# Predictions of a model fitted to DFT for materials that may not exist

With ML-DFT (r2SCAN), we obtain for hexagonal BaMgAg(20-21) (space group P-62m) a surface energy γ of 0.53 J/m^2.

Calculations on monoclinic Cs7O3(001) (space group P2/m) with ML-r²SCAN+rVV10 yield a surface energy γ of 0.09 J/m^2.

With ML-r²SCAN+rVV10, we obtain for monoclinic TlVF6(112) (space group C2/c) a surface energy γ of 0.23 J/m^2.

With ML-DFT (r2SCAN), we obtain for tetragonal Sc2BiAs(001) (space group P4/nmm) a surface energy γ of 0.44 J/m^2.